Surrogate-model predictions

Within estimated r2SCAN, C-site Fe with an adjacent C vacancy carrying total charge -2 in 3C-SiC is found to have a rate-limiting migration barrier of 4.76 eV.